crystal	symmetry	functional	specific heat at constant volume at 298 K [J/(g K)]
Ba4In2Te2Se5	P4/mbm	ML-r2SCAN+rVV10	0.222
Sr2FeBiSb8Se10S7	P-1	ML-r2SCAN+rVV10	0.285
MnV2Te6	P422	ML-r2SCAN+rVV10	0.234
Ca4HfAs4	P42/nmc	ML-r2SCAN+rVV10	0.334